Estimated by a model fitted to DFT

crystal  method  remark  result
hexagonal NbB2(0001)/cubic ScSe(100) interface  surrogate r²SCAN+rVV10  -  ideal work of separation (W_sep) 2.8 J m-2
hexagonal NbGe2(10-10)/monoclinic Ga2Se3(010) interface  surrogate r²SCAN+rVV10  this method failed a lab check: work of separation  ideal work of separation (W_sep) 1.4 J m-2
P6/mmm LaZn5(11-21) on Pm-3m LuPd(100)  surrogate r²SCAN+rVV10  -  ideal work of separation (W_sep) 2.7 J m-2
hexagonal Ti2AlN(10-10)/orthorhombic CaSO4(100) interface  surrogate r²SCAN+rVV10  this method failed a lab check: work of separation  ideal work of separation (W_sep) 0.5 J m-2
P6/mmm NbAu2(11-20) on Pnma ZrPtGe(001)  surrogate r²SCAN+rVV10  -  ideal work of separation (W_sep) 3.3 J m-2
WO2(100)/Al3Sc(111) interface  surrogate r²SCAN+rVV10  this method has passed no lab check, and failed one on pairs that react  separation work 2.2 J m-2
orthorhombic Bi2Al4O9(010)/trigonal SrMg2Bi2(10-11) interface  surrogate r²SCAN+rVV10  -  ideal work of separation (W_sep) 0.7 J m-2
tetragonal Hf3Si2(110)/hexagonal LaGa2(0001) interface  surrogate r²SCAN+rVV10  -  ideal work of separation (W_sep) 3.4 J m-2
trigonal PtSe2(0001)/orthorhombic Sc2Se3(001) interface  surrogate r²SCAN+rVV10  this method failed a lab check: work of separation  ideal work of separation (W_sep) 0.4 J m-2
orthorhombic NiSi(001)/orthorhombic Ba2ZnAs2(110) interface  surrogate r²SCAN+rVV10  this method failed a lab check: work of separation  ideal work of separation (W_sep) 1.3 J m-2
P3121 IrGe4(10-11) on I4/mmm Ba2PbO4(001)  surrogate r²SCAN+rVV10  this method failed a lab check: work of separation  ideal work of separation (W_sep) 1.4 J m-2
hexagonal Tm(0001)/hexagonal PtSn(10-10) interface  surrogate r²SCAN+rVV10  -  ideal work of separation (W_sep) 3.2 J m-2
cubic Cu(111)/tetragonal YSi2(101) interface  surrogate r²SCAN+rVV10  -  ideal work of separation (W_sep) 2.4 J m-2
Fm-3m Cu(110) on R-3m RbTbSe2(10-14)  surrogate r²SCAN+rVV10  this method failed a lab check: work of separation  ideal work of separation (W_sep) 1 J m-2
I4/mcm Ni2B(110) on P21/m ZrTe3(10-1)  surrogate r²SCAN+rVV10  -  ideal work of separation (W_sep) 2.3 J m-2
Fd-3m YIr2(100) on P63/mmc PtSb(10-10)  surrogate r²SCAN+rVV10  -  ideal work of separation (W_sep) 2.8 J m-2
C2/m HgCdO2(100) on P2/c ScNbO4(11-1)  surrogate r²SCAN+rVV10  -  ideal work of separation (W_sep) 1.4 J m-2
cubic Ir(110)/cubic Co(111) interface  surrogate r²SCAN+rVV10  -  ideal work of separation (W_sep) 5 J m-2
Na2O(110)/K(110) interface  surrogate r²SCAN+rVV10  this method failed a lab check: a work of adhesion's change between two substrates  separation work 0.5 J m-2
cubic Cu15Si4(110)/cubic Al(110) interface  surrogate r²SCAN+rVV10  -  ideal work of separation (W_sep) 2.8 J m-2
R-3m Tl2O(0001) on P42/mnm MgH2(100)  surrogate r²SCAN+rVV10  -  ideal work of separation (W_sep) 0.2 J m-2
tetragonal NbIr(110)/cubic GdSb(100) interface  surrogate r²SCAN+rVV10  -  ideal work of separation (W_sep) 2.8 J m-2
hexagonal Nb3S4(10-10)/tetragonal AgGaS2(101) interface  surrogate r²SCAN+rVV10  this method failed a lab check: work of separation  ideal work of separation (W_sep) 1.2 J m-2
cubic HfC(100)/trigonal CaMg2Bi2(10-11) interface  surrogate r²SCAN+rVV10  this method failed a lab check: work of separation  ideal work of separation (W_sep) 0.8 J m-2